Learned estimates of DFT results for materials that may not exist.

ML-r²SCAN+rVV10 run on ZrTeSrO (P2_1/m) finished: ε2 at 2 eV excluding the intraband (Drude) term = 4.71
ML-r2SCAN meta-GGA run on MgCoIrAl (F-43m) finished: ε2 at 2 eV excluding the intraband (Drude) term = 19.6